Learned estimates of DFT results for known or invented materials

With ML-HSE06 on a learned potential's paths, we obtain for Cd diffusion via vacancies in Cd2Mn(PO4)2 [P21/c, no. 14] (ion charge: 2, path: the easiest) a migration energy barrier of 1.13 eV.

Calculations on Cu3Au-type HfIr3(100) on a cubic zinc sulfide (100) substrate, lattice match 2 with ML-r2SCAN+rVV10 (remark: this method failed a lab check) yield an ideal work of separation of 3.10 J/m2.